Machine-learning estimates, not calculations

1. Ti5Si3(10-10) covered by Ir(100): ML-predicted r2SCAN+rVV10 work of separation 6.11 J m⁻²
2. R-3 BaSnF6(10-10) on I41/a CaZnF4(001): ML-predicted r2SCAN+rVV10 work of separation 0.8 J m⁻²
3. SnS2(0001) covered by CaIn2P2(0001): ML-predicted r2SCAN+rVV10 work of separation 0.76 J m⁻²
4. P6222 NbSi2(10-10) on P4/mmm NbIr(101): ML-predicted r2SCAN+rVV10 work of separation 4.1 J m⁻²